Estimated by a model fitted to DFT

| compound | functional | remark | work of separation [J/m²] |
|---|---|---|---|
| fcc Al(111)/trigonal CaMg₂Bi₂(101̄1) stack | estimated r2SCAN+rVV10 | this method failed a lab check: work of separation | 0.7 |
| rhombohedral PdCoO₂(0001)/cubic YZn(111) stack | estimated r2SCAN+rVV10 | - | 4.9 |